Approximate values from a learned model (not calculations)

We ran ML-r²SCAN on the (01-12) surface of Si3Gd2C6 (space group R-3c) and found that its surface energy is 1.37 J m-2.

When the (10-2) surface of Cu5GaO4 (space group P-1) is calculated with ML-r²SCAN, the surface energy is 0.64 J m-2.

We ran ML-r2SCAN+rVV10 on Sb4As3Se (1 0 -2) (space group Pm) and found that its surface energy is 0.34 J m-2.

We ran ML-r²SCAN on ordered Sr0.25Ca0.75O (1 0 -1) (space group C2/m) and found that its surface energy is 0.70 J m-2.

When Ta10VSiC4 (1 0 3) (space group I4mm) is calculated with ML-r²SCAN, the surface energy is 2.89 J m-2.

When the (010) surface of Mg15TaSi16O48 (space group Cm) is calculated with ML-r²SCAN, the surface energy is 1.06 J m-2.

We ran ML-r²SCAN on the (001) surface of Zn3WN4 (space group Pbca) and found that its surface energy is 1.02 J m-2.

When SrZnSi (0001) (space group P63/mmc) is calculated with ML-r²SCAN, the surface energy is 1.07 J m-2.

We ran ML-r²SCAN on the (2-1-13) surface of Mg2ZrSnO6 (space group R3) and found that its surface energy is 1.63 J m-2.

We ran ML-r²SCAN on LaBSe3 (3 2 1) (space group I4/mcm) and found that its surface energy is 0.29 J m-2.

We ran ML-r²SCAN on the (221) surface of W3Sn (space group Pm-3n) and found that its surface energy is 2.33 J m-2.

We ran ML-r2SCAN+rVV10 on Cs3NbTe2S2 (1 3 1) (space group Fmm2) and found that its surface energy is 0.24 J m-2.